| Formula | Method | Remark | Formation energy [eV/atom] |
|---|---|---|---|
| melt-quenched amorphous ZnO-SnO2-Ga2O3-In2O3 (molar ratio 44.1:42.9:11.3:1.7) | ML-r2SCAN+rVV10 | a learned potential made the glass | -1.75 |